Provenance: each value below was estimated by a machine-learned model emulating the named method, and none was calculated or measured. Some random noise has been added.

Surrogate r2SCAN puts the relaxed work of separation (impurity left on the energetically preferred surface) for Nb(110) on HfN(110) (rock salt type) with Cr impurities at 1.4e15 cm⁻² where the two meet (remark: not checked against measurements) at 4.49 J m⁻².
Surrogate r2SCAN | the Sb(0001)/NiSi(011) (MnP type) junction incorporating 6.0e14 C atoms per square centimetre (remark: not checked against measurements) | work of separation (relaxed, with the impurity staying on whichever surface gives the lower energy) | 0.2 J m⁻²
In the surrogate HSE06 description of the Re_Ge-V_Ge complex in zincblende SiGe (an ordered alloy), the association energy (neutral defects, energy cost of separating the pair) is -0.3 eV.
[surrogate r2SCAN] The segregation energy (negative when the best interface site is more stable than a site inside the semiconductor) for a single Zn atom replacing Si at an interface site in the Er/Si(111) stack (remark: an idealized interface) is -1.41 eV.
In the case of Ir(111) deposited over a sheet density of 8.8e14 F atoms per cm² on OsB2(210) (ruthenium diboride type) (remark: this method has passed no lab check, and failed one on pairs that react), the relaxed work of adhesion from surrogate r2SCAN+rVV10 is about 1.07 J m⁻².
Property: work of separation (relaxed separated slabs minus the joined interface, per unit area, with the impurity on its preferred side); system: Bi(0001) on Mo2C(111) (ζ-Fe2N type) with H impurities at 1.3e15 cm⁻² between them (remark: not checked against measurements); surrogate r2SCAN value: about 0.3 J m⁻².
Result for the interface between Re(0001) and TaN-terminated TaN(11-21) (ε-TaN structure) containing Mn impurities at 9.5e14 cm⁻² (remark: not checked against measurements), surrogate r2SCAN level, relaxed adhesion energy (work per area to split the interface, minimized over which surface keeps the impurity): about 4.3 J m⁻².
Surrogate HSE06 | a defect pair of a vanadium interstitial defect and a Zr interstitial defect in rutile tin dioxide | Eb (positive = bound) for neutral defects | -0.3 eV
In surrogate HSE06, the association energy (neutral defects, positive if bound) associated with a vacancy of Ga next to Ni on Ga's site in zinc-blende GaSb (F-43m) is 0.0 eV.
The surrogate r2SCAN value of the interface segregation energy for a single O interstitial at the interface that Si(110) forms with Hf (hcp) (remark: an idealized interface) is -2.2 eV.
Surrogate r2SCAN predicts the interface segregation energy for an interstitial Au atom at the junction of Lu3Si5 and Ge(111) (remark: an idealized interface) to be about -3.1 eV.
Surrogate r2SCAN energy of segregation (dopant at the optimal interface site minus dopant in the semiconductor) for one Co atom in an interstitial position at the plane of contact between PtSn and Si(110) (remark: an idealized interface): -2.38 eV.
The surrogate r2SCAN data give the interface segregation energy (referenced to the dopant inside the semiconductor, negative if the best interface site attracts it) for an extra Hf atom between lattice sites at the junction of TiAl (L10) and Si(110) (remark: an idealized interface) as -4.7 eV.
Modelling substitutional N at the interface of Ge(100) with an overlayer of amorphous TiO2 (remark: an idealized interface; a learned potential made the glass) with surrogate r2SCAN, one finds that the interfacial segregation energy (energy at the preferred interface site, taking the semiconductor interior as zero) is -1.4 eV.
Evaluating the pairing energy (isolated neutral defects minus neutral pair, positive if bound) for S at a site normally held by Se next to the Se vacancy in WSe2 monolayer with surrogate HSE06 gives 1.1 eV.
For a system consisting of an extra Pd atom between lattice sites at the plane of contact between La5Si3 and Si(100) (remark: an idealized interface), the surrogate r2SCAN interface segregation energy is -1.8 eV.
The entry for the Sb(0001)/Mo-terminated SrMoO3(001) (cubic perovskite type) boundary decorated with 1.14 ML of F (remark: not checked against measurements) records the surrogate r2SCAN film-substrate work of separation (including relaxation, with the impurity remaining on the surface where it is more stable) as 0.1 J m⁻².
If surrogate HSE06 is used for the Mn_Si-O_Si complex in zincblende SiGe (atomically ordered alloy), the resulting E_bind (positive means attraction) for neutral defects is 1.88 eV.
